## Pd4NbBi4 [I4/m]
ML-PBEsol results
shear elastic modulus: 21.8 GPa

## Ca₆SbAsN₂ [Pbam]
ML-r2SCAN results
remark: without LO-TO splitting
highest optical phonon frequency at Γ: 491 cm⁻¹

## Hf₃Ge(100) contact to SnO₂(100)
ML-r2SCAN+rVV10 with HSE06 band edges results
remark: this method failed a lab check
Schottky barrier Φ_n: -0.61 eV

## URh2Ge2 [P4/nmm]
ML-r2SCAN results
estimated E_gap: 0.00 eV

## monolayer PdS₂ on a Ca₂N electrode
ML-r2SCAN+rVV10 results
unrelaxed W_sep: 2.25 J m-2

## PtTi₂O₆ [Pnc2]
ML-r2SCAN results
remark: without LO-TO splitting
highest optical phonon frequency at Γ: 804 cm⁻¹

## C₁₈H₁₆N₂O₆ [P1̄]
ML-r2SCAN+rVV10 results
compression modulus: 15.9 GPa

## La3Zn3Al2 [Cmcm]
ML-r2SCAN results
free-carrier plasma frequency: 2.20 eV

## amorphous Zn33Ti29Mg26Hf12 oxide
ML-r2SCAN+rVV10 results
remark: a learned potential made the glass
energy of formation: -2.83 eV/atom

## monolayer PtSe₂ on a Sn(101) electrode
ML-r2SCAN+rVV10 with HSE06 band edges results
remark: this method failed a lab check
Schottky barrier Φ_n: 0.73 eV

## Rb₃VPo₄ [P2₁/c]
ML-r2SCAN+rVV10 results
formation energy from the elements: -0.74 eV/atom

## bilayer CuO
ML-r2SCAN+rVV10 results
remark: this method failed a lab check
work of separation W_sep: 0.481 J m-2

## V₂NiIr₃ [Pmm2], neutral nickel monovacancy, Ni-rich
ML-r2SCAN results
energy of formation: 2.06 eV

## LuGa₇N₈ [Cm], lutetium monovacancy
ML-r2SCAN with HSE06 band edges results
remark: further charges may be stable
transition level ε(0/-1) measured from the VBM: 1.67 eV

## Pd₃Sn(111) deposited on VFeSb(110)
ML-r2SCAN+rVV10 results
remark: this method failed a lab check
W_sep: 2.99 J m-2

## SrRuO₃(010) contact to CaF₂(111)
ML-r2SCAN+rVV10 with HSE06 band edges results
remark: this method failed a lab check
Schottky barrier Φ_n: 3.71 eV

## RbK₃(SeO₄)₂ [P3̄m1]
ML-r2SCAN results
shear elastic modulus: 16.4 GPa

## BaHI(001) deposited on AlInAs₂(100) [zincblende (110)]
ML-r2SCAN+rVV10 results
remark: this method failed a lab check
W_sep: 0.22 J m-2

## a-Hf₀.₅₃Al₀.₂₇Si₀.₁₂Ti₀.₀₈O₁.₈₆
ML-r2SCAN+rVV10 results
remark: a learned potential made the glass
Young's modulus E: 136 GPa

## MnRh2InN [P4/mmm]
ML-r2SCAN results
estimated E_gap: 0.00 eV

## Sr₂LaPaBi₄ [P2/m]
ML-HSE06 results
estimated E_gap: 0.41 eV

## MnPd₂F₆ [P1̄]
ML-r2SCAN results
formation energy from the elements: -1.90 eV/atom

## (311)-oriented Ca₆PdO₈ surface [Fm3̄m]
ML-r2SCAN results
E_surf: 1.55 J m-2

## Ca₄SiI₄ [C2/m]
ML-r2SCAN+rVV10 results
effective hole mass: 0.94 m0